Estimates, from a fitted model

# ML-estimated modulus of rigidity [GPa]; ML-estimated modulus of compression [GPa]; ML-estimated formation enthalpy [eV per atom]
C1 S3, 7.7 12.6 0.14
CaMgSi2S6, 25.0 46.3 -1.36
B₄.₂₂₂C₀.₆Pt₀.₄, 172 227 -0.09
Fe₀.₉Ni₀.₁, 68 146 -0.01
RbSbS0.74Se1.26O8, 18.8 27.7 -1.48
Hf₀.₉₆Ti₀.₀₄C₀.₉₆₇, 192 242 -1.08
La₀.₈₅Er₀.₁₅Ni₄.₁Mn₀.₉₁, 49.5 123 -0.28
Cu3 O9 W2, 41.5 77 -1.61
Sr(HO)2, 19.6 31.8 -2.01
Ge2 Lu1, 47.0 85 -0.62
Rb3Mg2Zn2F11, 35.4 62 -3.23
O1 S1, 6.5 9.1 -0.85
Co4 Ir1, 97 210 0.00
Cr1 O1, 63 150 -1.94
B1 Sr1 Zn1, 33.2 55 -0.22
Nb1 Ni1 Pd1 (space group Fm-3m), 77 205 -0.28